## Li2SrCl4 (Pbam)
ML-r2SCAN + SOC results
α (VB spin splitting): 0.0000 eV Å

## InCsSrS3 (P-42m)
ML-r2SCAN + SOC results
α (VB spin splitting): 0.0657 eV Å

## La2GaScTe5 (Cmc21)
ML-r2SCAN + SOC results
α (VB spin splitting): 0.3152 eV Å

## Cs3CuO3 (C2/m)
ML-r2SCAN + SOC results
α (VB spin splitting): 0.0000 eV Å

## PbMg2F8 (Pnnm)
ML-r2SCAN + SOC results
α (VB spin splitting): 0.0000 eV Å

## Ba16CaNiSb6As6 (R-3)
ML-r2SCAN + SOC results
α (VB spin splitting): 0.0000 eV Å

## LiSr2SiO4F (P2_1/m)
ML-r2SCAN + SOC results
α (VB spin splitting): 0.0000 eV Å

## SrRa2(PO4)2 (P-3)
ML-r2SCAN + SOC results
α (VB spin splitting): 0.0000 eV Å

## CsKSnS3 (P-1)
ML-r2SCAN + SOC results
α (VB spin splitting): 0.0000 eV Å

## C14H18N2O5Mg (C2/c)
ML-r2SCAN + SOC results
α (VB spin splitting): 0.0000 eV Å

## Sr2Nb2O7 (P-1)
ML-r2SCAN + SOC results
α (VB spin splitting): 0.0000 eV Å

## Hg2Ba2ZnSe5 (I-4m2)
ML-r2SCAN + SOC results
α (VB spin splitting): 0.1388 eV Å

## C18H22As2O10 (P-1)
ML-r2SCAN + SOC results
α (VB spin splitting): 0.0000 eV Å

## Ba5V2O9(O2) (C2/c)
ML-r2SCAN + SOC results
α (VB spin splitting): 0.0000 eV Å

## HgCdSi2As4 (P2221)
ML-r2SCAN + SOC results
α (VB spin splitting): 0.2499 eV Å

## Hg3CoCl8 (Pm-3m)
ML-r2SCAN + SOC results
α (VB spin splitting): 0.0000 eV Å

## Mn2SiF8 (C2/m)
ML-r2SCAN + SOC results
α (VB spin splitting): 0.0000 eV Å

## CsTaWO6 (Imma)
ML-r2SCAN + SOC results
α (VB spin splitting): 0.0000 eV Å

## TlCdAlF6 (Imma)
ML-r2SCAN + SOC results
α (VB spin splitting): 0.0000 eV Å

## Sr3O(OH)4 (Pnma)
ML-r2SCAN + SOC results
α (VB spin splitting): 0.0000 eV Å

## SbON (C2/m)
ML-r2SCAN + SOC results
α (VB spin splitting): 0.0000 eV Å

## CdAl2Se2S2 (P1)
ML-r2SCAN + SOC results
α (VB spin splitting): 0.1371 eV Å

## TiSF2 (P4/mmm)
ML-r2SCAN + SOC results
α (VB spin splitting): 0.0000 eV Å

## Zn4TlBO7 (P6_3/mmc)
ML-r2SCAN + SOC results
α (VB spin splitting): 0.0000 eV Å

## C4H10N8O6 (P-1)
ML-r2SCAN + SOC results
α (VB spin splitting): 0.0000 eV Å

## Rb2NaBP2 (C2/c)
ML-r2SCAN + SOC results
α (VB spin splitting): 0.0000 eV Å

## Sr4SnF10 (R-3m)
ML-r2SCAN + SOC results
α (VB spin splitting): 0.0000 eV Å

## Cs2Na2HfSe4 (C222)
ML-r2SCAN + SOC results
α (VB spin splitting): 0.1089 eV Å

## C20H22Cl2N2O2 (P-1)
ML-r2SCAN + SOC results
α (VB spin splitting): 0.0000 eV Å

## GeS2 (I-43m)
ML-r2SCAN + SOC results
α (VB spin splitting): 0.0363 eV Å

## C24H30N4O6P2 (P-1)
ML-r2SCAN + SOC results
α (VB spin splitting): 0.0000 eV Å

## Tl2Ba4O6(GeO3) (Cm)
ML-r2SCAN + SOC results
α (VB spin splitting): 0.1002 eV Å